Machine-learning estimates, not calculations

* monoclinic HfO<sub>2</sub>, defect pair of copper substituting for hafnium and hafnium on the oxygen site: ML-estimated hybrid DFT (HSE06) E<sub>bind</sub> (positive means attraction) for neutral pair from neutral constituents 9.26 eV
* cubic In<sub>2</sub>O<sub>3</sub>, defect pair of niobium substituting for indium and cobalt in an interstitial position: surrogate hybrid DFT (HSE06) E<sub>bind</sub> (positive means attraction) for (Nb<sub>In</sub>–Co<sub>i</sub>)<sup>+4</sup> from Nb<sub>In</sub><sup>+2</sup> + Co<sub>i</sub><sup>+2</sup> -1.43 eV